Calculated results with some random noise added

wurtzite AlN (P63mc), Ca_{Al}–Ca_{Al} center by approximate HSE06 -> pair binding energy (energy cost of separating the pair) for Ca_{Al}^× + Ca_{Al}^• → (Ca_{Al}-Ca_{Al})^• 0.5 eV
monoclinic HfO2 (P21/c), In_{Hf}–C_{O} center by approximate HSE06 (remark: the host may rearrange around C_O–In_Hf(+2)) -> pair binding energy (energy cost of separating the pair) for C_{O}^••• + In_{Hf}′ → (C_{O}-In_{Hf})^•• 1.27 eV
baddeleyite (ZrO2), Va_{O}–Ti_{Zr} center by approximate HSE06 -> pair binding energy (energy cost of separating the pair) for Ti_{Zr}^× + Va_{O}^• → (Ti_{Zr}-Va_{O})^• 0.72 eV
beta-Ga2O3 (C2/m), N_{O}–Be_{Ga} center by approximate HSE06 (remark: Be_Ga–N_O(+2) has rearranged away from the named sites; the host may rearrange around Be_Ga–N_O(+2)) -> pair binding energy (energy cost of separating the pair) for Be_{Ga}^× + N_{O}^•• → (Be_{Ga}-N_{O})^•• 2.05 eV
wurtzite GaN (P63mc), B on Ga's site next to In on Ga's site by approximate HSE06 -> pair binding energy (energy cost of separating the pair) for B_{Ga}^• + In_{Ga}^× → (B_{Ga}-In_{Ga})^• 0.04 eV
bixbyite In2O3, Si_{In}–Ga_{In} center by approximate HSE06 -> pair binding energy (energy cost of separating the pair) for Ga_{In}^× + Si_{In}^• → (Ga_{In}-Si_{In})^• 0.26 eV
corundum (Al2O3), H_{i}–Hf_{Al} center by approximate HSE06 -> pair binding energy (energy cost of separating the pair) for Hf_{Al}′ + H_{i}′ → (Hf_{Al}-H_{i})′′ 1.05 eV
cubic Cu2O (Pn-3m), Va_{Cu}–N_{O} center by approximate HSE06 -> pair binding energy (energy cost of separating the pair) for Fermi energy at the conduction band edge -1.17 eV
4H-SiC, defect pair of hydrogen at an interstitial site and a vanadium-for-silicon substitution by approximate HSE06 -> pair binding energy (energy cost of separating the pair) for vanadium_{Si}′ + H_{i}^• → (vanadium_{Si}-H_{i})^× 1.31 eV
diamond cubic Si (Fd-3m), Te on Si's site next to Te on Si's site by approximate HSE06 -> pair binding energy (energy cost of separating the pair) for Te_{Si}^× + Te_{Si}^• → (Te_{Si}-Te_{Si})^• 1.42 eV
α-quartz SiO2 (P3221), Na_{i}–B_{Si} center by approximate HSE06 -> pair binding energy (energy cost of separating the pair) for B_{Si}^× + Na_{i}^• → (B_{Si}-Na_{i})^• 0.57 eV
zinc-blende GaAs (F-43m), Mg_{Ga}–Be_{Ga} center by approximate HSE06 -> pair binding energy (energy cost of separating the pair) for neutral defects -0.5 eV
HfZrO4 (Pc), La on Hf's site next to Mg on Hf's site, an ordered alloy by approximate HSE06 -> pair binding energy (energy cost of separating the pair) for La_{Hf}′ + Mg_{Hf}′′ → (La_{Hf}-Mg_{Hf})′′′ -0.44 eV
A-type La2O3, Zr_{La}–N_{O} center by approximate HSE06 (remark: the host may rearrange around N_O–Zr_La(+6); N_O–Zr_La(+6) may not be converged; the host may rearrange around N_O(+5); N_O(+5) may not be converged) -> pair binding energy (energy cost of separating the pair) for N_{O}^••••• + Zr_{La}^• → (N_{O}-Zr_{La})^•••••• 0.26 eV
beta-Si3N4, H_{i}–P_{Si} center by approximate HSE06 -> pair binding energy (energy cost of separating the pair) for P_{Si}^• + H_{i}′ → (P_{Si}-H_{i})^× 1.37 eV
cubic ZnTe (F-43m), Cl_{Te}–Cl_{Te} center by approximate HSE06 (remark: the host may rearrange around Cl_Te–Cl_Te(0); the host may rearrange around Cl_Te(-1)) -> pair binding energy (energy cost of separating the pair) for Cl_{Te}′ + Cl_{Te}^• → (Cl_{Te}-Cl_{Te})^× 0.67 eV